A fitted model's guesses for real and hypothetical materials (not calculations)

[ML-r2SCAN and HSE06] Be5MnS6 (C2/m): ε_inf = 5.36
[ML-HSE06] TlLuS2 (R-3m, #166): ε_inf = 6.59
[ML-r2SCAN+rVV10] amorphous Ge57Te13S30 (remark: a learned potential made the glass): formation energy = -0.04 eV/atom
[ML-r2SCAN on a learned potential's paths] Nb4CrP3 (I4/mcm, #140), P vacancy diffusion, path: the easiest: Em = 1.64 eV
[ML-r²SCAN] Mo (Im-3m), dilute Ca solute: enthalpy of solution from the pure element = 2.86 eV
[ML-DD-r2SCANH with spin-orbit coupling] LiSr4B3P6 (Im-3m, #229): predicted band gap = 2.05 eV
[ML-optB86b-vdW] BeGa2Te4 (I-4): predicted band gap = 0.81 eV
[ML-r²SCAN] MgAlBO4 (I-4, #82): modulus of rigidity = 67 GPa
[ML-r²SCAN] Fe3Ga/CdS(0001) interface: interfacial energy = 1.60 J/m^2
[ML-r2SCAN+rVV10] Cs4HgMgSn2 (P-1), (111) surface: surface energy σ = 0.24 J/m^2
[ML-r2SCAN+rVV10 with HSE06 band edges] ScCl3(0001) [R-3] on ZrO2(001) [P42/nmc]: VBM of the film relative to the substrate = -0.07 eV
[ML-r2SCAN+rVV10] non-crystalline Ti0.37Si0.35Mg0.28O1.23N0.327 (remark: a learned potential made the glass): elastic modulus = 123 GPa
[ML-r2SCAN+rVV10 with HSE06 band edges] GaSe(0001) [P63/mmc] on LiBr(110) [Fm-3m]: VBM of the film relative to the substrate = 1.76 eV
[ML-r2SCAN+rVV10 with HSE06 band edges] RuO2(110)/Bi2Te3 monolayer junction (remark: this method failed a lab check): n-type barrier height = -0.15 eV
[ML-r2SCAN+U] La4Ni3WO12 (P21/c, #14): predicted band gap = 2.95 eV
[ML-r2SCAN with HSE06 band edges] Ta2B/GaN(0001) interface (remark: this method failed a lab check): n-type barrier height = 0.44 eV
[ML-HSE06 + SOC] GaAs0.625Sb0.375/InP on AlAs0.375Sb0.625(001) (remark: this method failed a lab check): VBM of the first layer relative to the second layer = 0.75 eV
[ML-r2SCAN with HSE06 band edges] WNi4 on CdZnTe2(001) (remark: this method failed a lab check): n-type barrier height = 0.90 eV
[an ML model of the study of a defect (r2SCAN, against HSE06's band edges, with one trapped carrier's self-interaction removed)] CdBeS2 (R3m, #160), S-site P (remark: further charges may be stable): defect formation energy at mid-gap under the most favorable growth conditions = 0.79 eV
[ML-r²SCAN] V5Ir6 (Cmmm, #65): mean linear CTE at room temperature = 7.5 10⁻⁶/K
[ML-r2SCAN with HSE06's shift] non-crystalline 50.5ZrO2–44.2HfO2–5.3Ta2O5 (mol%) (remark: a learned potential made the glass; this method failed a lab check): predicted Tauc gap = 5.01 eV
[ML-HSE06] TiSnTe6 (C2/m): ε_inf = 20.5
[ML-r2SCAN+U] PbCu2O4 (I41/a, #88): electron effective mass = 0.59 mₑ
[ML-r²SCAN] Cu3Pd3S8 (R-3m, #166): formation enthalpy = -0.28 eV/atom